Learned estimates of DFT results for materials that may not exist (not simulated directly).

Calculations on monoclinic NbSb2 (20-1) on top of orthorhombic KNbO3 (100) with ML-r2SCAN+rVV10 (remark: this method failed a lab check) yield a work of separation of 0.42 J/m².
With ML-r2SCAN+rVV10, we obtain for orthorhombic PtSi (101) on top of L21 Co2MnSn (111) (remark: this method failed a lab check) a work of separation of 4.23 J/m².
With ML-r2SCAN+rVV10, we obtain for tetragonal Nb5Se4 (100) on top of cubic AlP (110) (remark: this method failed a lab check) a work of separation of 0.49 J/m².
Calculations on tetragonal TiSb2 (110) on top of orthorhombic GeF2 (011) with ML-r2SCAN+rVV10 (remark: this method failed a lab check) yield a work of separation of 0.89 J/m².
With ML-r2SCAN+rVV10, we obtain for orthorhombic MgSiN2 (010) on top of ferroelectric orthorhombic ZrO2 (100) (remark: this method failed a lab check) a work of separation of 3.32 J/m².
Calculations on P-31m SrSb2O6(11-20) on Imma Zn2SnO4(101) [spinel (111)] with ML-r2SCAN+rVV10 (remark: this method failed a lab check) yield a work of separation of 1.48 J/m².
With ML-r2SCAN+rVV10, we obtain for rhombohedral AgInO2 (01-12) on top of rhombohedral Sb2Te3 (0001) (remark: this method failed a lab check) a work of separation of 0.46 J/m².
Calculations on P63/mmc AlTi4N3(0001) on F-43m ZnTe(110) with ML-r2SCAN+rVV10 (remark: this method failed a lab check) yield a work of separation of 2.28 J/m².
With ML-r2SCAN+rVV10, we obtain for Pbcn W2C(010) on P-6m2 InSe(0001) (remark: this method failed a lab check) a work of separation of 1.36 J/m².
Calculations on P6/mmm BaAg5(10-10) on Cm AlGa3N4(010) [wurtzite (11-20)] with ML-r2SCAN+rVV10 (remark: this method failed a lab check) yield a work of separation of 1.32 J/m².
With ML-r2SCAN+rVV10, we obtain for hexagonal Tb (10-10) on top of cubic SrTiO3 (100) (remark: this method failed a lab check) a work of separation of 2.92 J/m².
With ML-r2SCAN+rVV10, we obtain for InSe (0001) [P63/mmc] on top of monoclinic TaON (100) (remark: this method failed a lab check) a work of separation of 0.29 J/m².
Calculations on perovskite NdGaO3 (001) on top of orthorhombic MoO3 (100) with ML-r2SCAN+rVV10 (remark: this method failed a lab check) yield a work of separation of 0.52 J/m².
With ML-r2SCAN+rVV10, we obtain for pyrochlore La2Zr2O7 (110) on top of anti-Ruddlesden–Popper Ca4Bi2O (001) (remark: this method failed a lab check) a work of separation of 0.63 J/m².
Calculations on tetragonal Bi2OS2 (001) on top of cubic SrTiO3 (110), fit 4 with ML-r2SCAN+rVV10 (remark: this method failed a lab check) yield a work of separation of 0.55 J/m².
With ML-r2SCAN+rVV10, we obtain for Pmmn Cu3Ge(001) on Fm-3m LaN(100) (remark: this method failed a lab check) a work of separation of 1.50 J/m².